Estimated by a model fitted to DFT

ML-estimated HSE06 run on indium(III) phosphide, As_In–Mn_In finished: binding energy Eb (Fermi energy at mid-gap, > 0 is attractive) = 0.6 eV
surrogate HSE06 run on wurtzite ZnO in P63mc, Be on Zn's site next to Be on Zn's site finished: binding energy Eb ((Be_Zn–Be_Zn)[0] formed from Be_Zn[0] + Be_Zn[0], > 0 is attractive) = -0.08 eV